A machine-learned model estimated all of the following values to approximate the stated functional; they are not calculations or measurements. Some random noise has been added.

Evaluating the film-substrate work of separation (including relaxation, with the impurity remaining on the surface where it is more stable) for the Cu(111)/Hf-terminated HfB2(0001) (aluminium diboride structure) interface after the addition of B at an areal density of 7.8 nm^-2 (remark: not checked against measurements) with ML-estimated r2SCAN gives 3.6 J m-2.
The work of separation that ML-estimated r²SCAN+rVV10 assigns to Cr(110)/Y2O3(110) (bixbyite structure) with F at an areal density of 7.6 nm^-2 between film and substrate (remark: this method failed a lab check: a work of adhesion's change between two substrates) is about 1.2 J m-2.
If ML-estimated r2SCAN is used for the Zn-on-Si substitution at the plane of contact between Mo3Ge (A15) and Si(001) (remark: an idealized interface), the resulting interface segregation energy is about -1.7 eV.
If you need the dopant segregation energy (best interface site relative to the semiconductor interior, negative if the interface is preferred) for Cu on Si(110) with a single Al interstitial at the interface (remark: an idealized interface), ML-estimated r2SCAN gives -2.5 eV.
